A fitted model's guesses for possibly hypothetical materials (not simulated directly).

Task: estimate the ML-r2SCAN+rVV10 result for bilayer ZnAl2S4 (remark: this method failed a lab check).
Answer: work of separation 0.449 J/m²

Task: estimate the ML-r2SCAN+rVV10 result for BiSbTe3 (2L) (remark: this method failed a lab check).
Answer: work of separation 0.308 J/m²

Q: What does ML-r2SCAN+rVV10 give for bilayer GaCl3 (space group 12) (remark: this method failed a lab check)?
A: The work of separation is 0.163 J/m².

Task: estimate the ML-r2SCAN+rVV10 result for Nb2NiSe6 (2L) (remark: this method failed a lab check).
Answer: work of separation 0.347 J/m²